Estimates, from a fitted model

# ML-estimated dielectric constant; ML-estimated shear modulus [GPa]; ML-estimated heat conductivity [W/(m K)]; ML-estimated volume per atom [Å³]
Cd0.95Co0.05GeAs2 [I-42d]: 16.1 29.3 4.07 25
BiCr0.39Mn0.61O3 [C2/c]: 42.3 56 1.73 12.3
B1 H1 Mg2 O4 [P21]: 7.6 56 6.4 8.8
S8 Te3 Zn2: 17.1 13.5 1.21 25
NaCa8Ta5MnO22: 26.5 70 2.26 12.6
Bi1 Na3 O3: 10.3 22.4 1.79 15.9
K2 O5 Ti2: 11.2 34.4 2.75 15.2
Nd2MnSrO6: 20.8 69 1.83 13.1
Ge1 Mg1 P2: 10.8 32.9 21.5 22
LuTiNbO6: 24.4 74 2.26 11.7
Ag6 As6 Eu1 K6 Mg2: 13.9 17.6 1.08 26
Cr1 Nd1 Se4: 16.0 28.2 1.53 23
O9 Si3 Sr1 Zr1: 8.0 56 2.52 13.5
C1 S3 Zn1 [Pnma]: 9.7 13.7 1.50 19.8
Ni1 P2 Se6: 11.0 13.7 4.00 23
Br2 Hg2 N2 O1: 10.0 8.2 0.63 23
SrGe0.998Cr0.002O3: 19.7 117 6.8 11.3
H8 N10: 3.47 5.5 3.05 9.5
Ag1.59Li0.4Te: 19.3 11.9 0.288 23
CeHf3TaO10: 25.4 86 2.74 12.5
Co1 O16 P1 Pd3 Zn6: 12.6 50 2.84 11.2
GeSeO5: 7.2 40.3 6.7 13.2
Sr1.9Ba0.1Ce0.018HoNbO6.036: 29.4 74 2.19 14.2
K1.96Li0.04Te2O7: 9.7 38.3 2.62 15.0